Machine-learning estimates, not calculations

Calculations on Cr migration by the interstitial mechanism in WS2 (P63/mmc) (bulk 2H, charge 0) with ML-r2SCAN meta-GGA yield a migration barrier of 1.06 eV. Calculations on Al-site Sb next to Al-site Zn in sapphire (Al2O3) with surrogate HSE06 hybrid DFT yield a complex binding energy (> 0 is attractive) for Sb_Al^0 + Zn_Al^-1 ⇌ (Sb_Al–Zn_Al)^-1 of 0.16 eV. With ML-predicted HSE06 hybrid DFT, we obtain for O-site F next to Si-site K in alpha-quartz SiO2 (P3221) (remark: shallow levels aren't counted) a (-2/-4) transition level above the valence band of 7.59 eV. Calculations on Pt hopping between interstitial positions in Si (q = +2) with surrogate r2SCAN meta-GGA yield a migration barrier of 0.77 eV. Calculations on B hopping between interstitial positions in α-quartz GeO2 (P3121) (q = +3) with ML-predicted r2SCAN meta-GGA yield a migration barrier of 0.82 eV. With ML-predicted HSE06 hybrid DFT, we obtain for O-site I next to Zn-site Zr in ZnO (remark: shallow levels aren't counted) a (+3/+1) transition level above the valence band of 2.41 eV. With ML-estimated HSE06 hybrid DFT, we obtain for Nb on Ga's site next to interstitial F in wurtzite GaN (P63mc) (remark: shallow levels aren't counted) an acceptor ionization energy (0/-1) of 3.07 eV. With ML-predicted HSE06 hybrid DFT, we obtain for interstitial Cu next to interstitial vanadium in romarchite (SnO) (remark: shallow levels aren't counted) a (+3/+2) triple donor level below the conduction band of 0.4 eV. With ML-HSE06 hybrid DFT, we obtain for Hf-site Cd next to Hf-site Si in monoclinic HfO2 a complex binding energy (> 0 is attractive) for Fermi level at the host's own trapped hole's level of 0.63 eV. With estimated HSE06 hybrid DFT, we obtain for Zr-site Re next to interstitial N in monoclinic ZrO2 (P21/c) a complex binding energy (> 0 is attractive) for Re_Zr^+3 + N_i^+2 ⇌ (Re_Zr–N_i)^+5 of -1.03 eV. With estimated HSE06 hybrid DFT, we obtain for C-site Cl next to interstitial K in 4H-SiC (remark: shallow levels aren't counted) a (+3/+2) triple donor level above the valence band of 1.48 eV. With ML-HSE06 hybrid DFT, we obtain for C on O's site next to a vacancy of O in cubic Y2O3 (Ia-3) a complex binding energy (> 0 is attractive) for C_O^+4 + Vac_O^+2 ⇌ (C_O–Vac_O)^+6 of -1.4 eV. With ML-estimated HSE06 hybrid DFT, we obtain for In-site Ti next to an As vacancy defect in CuAu-type In0.5Ga0.5As (an ordered alloy) a complex binding energy (> 0 is attractive) for Ti_In^+1 + Vac_As^+1 ⇌ (Ti_In–Vac_As)^+2 of -0.37 eV. With ML-estimated HSE06 hybrid DFT, we obtain for Mg-site Sn next to interstitial Cr in MgO a complex binding energy (> 0 is attractive) for Sn_Mg^+1 + Cr_i^+1 ⇌ (Sn_Mg–Cr_i)^+2 of 0.21 eV. With ML-estimated HSE06 hybrid DFT, we obtain for Ga-site Ge next to Ga-site Hf in GaP a complex binding energy (> 0 is attractive) for Ge_Ga^+1 + Hf_Ga^+1 ⇌ (Ge_Ga–Hf_Ga)^+2 of -0.31 eV. With estimated HSE06 hybrid DFT, we obtain for Si on In's site next to a vacancy of In in InGaZnO4 (P2/m) (an ordered alloy) (remark: shallow levels aren't counted) a (+1/-1) transition level below the conduction band of 1.86 eV.